ML-r²SCAN+rVV10 gives amorphous Te0.74Al0.18Ga0.08O1.87 (remark: a learned potential made the glass) a density of 5.15 g/cm³.
ML-r²SCAN+rVV10 gives amorphous Nb39Zr38Al14Ta9 oxide (remark: a learned potential made the glass) a density of 5.08 g/cm³.
ML-r²SCAN+rVV10 gives amorphous Al0.83Ga0.17Ox (remark: a learned potential made the glass) a density of 3.55 g/cm³.
ML-r2SCAN gives amorphous W73N13Zn14 (remark: a learned potential made the glass) a density of 16.23 g/cm³.
ML-r²SCAN+rVV10 gives amorphous Se0.47Te0.44Ge0.09 (remark: a learned potential made the glass) a density of 5.00 g/cm³.
ML-r²SCAN+rVV10 predicts that amorphous Si0.62W0.27Al0.11O2.21 (remark: a learned potential made the glass) has a density of 3.37 g/cm³.
ML-r²SCAN+rVV10 predicts that amorphous titanium aluminum lanthanum zirconium oxynitride (Ti0.46Al0.3La0.13Zr0.11O1.066N0.479) (remark: a learned potential made the glass) has a density of 4.44 g/cm³.
ML-r²SCAN+rVV10 predicts that amorphous Si27Ge7Se36Te30 (remark: a learned potential made the glass) has a density of 3.94 g/cm³.
ML-r²SCAN+rVV10 gives amorphous Mg0.34B0.29Al0.2Ti0.17O1.42 (remark: a learned potential made the glass) a density of 2.94 g/cm³.
ML-r²SCAN+rVV10 gives amorphous hafnium barium aluminum oxynitride (Hf0.61Ba0.27Al0.12O0.668N0.668) (remark: a learned potential made the glass) a density of 7.62 g/cm³.
ML-r²SCAN+rVV10 gives amorphous Ta0.68Ti0.16Sr0.16O2.18 (remark: a learned potential made the glass) a density of 6.77 g/cm³.
ML-r2SCAN predicts that amorphous Fe80B15Si5 (remark: a learned potential made the glass) has a density of 7.26 g/cm³.
ML-r²SCAN+rVV10 predicts that amorphous Al51Hf27Zr22 oxynitride with 26% N (remark: a learned potential made the glass) has a density of 5.83 g/cm³.
ML-r²SCAN+rVV10 predicts that amorphous Al0.6Si0.27Y0.13O1.64 (remark: a learned potential made the glass) has a density of 3.22 g/cm³.
ML-r²SCAN+rVV10 gives amorphous Ge0.38S0.31Si0.19Te0.12 (remark: a learned potential made the glass) a density of 3.66 g/cm³.
ML-r2SCAN gives amorphous Co77B14Ga9 (remark: a learned potential made the glass) a density of 8.48 g/cm³.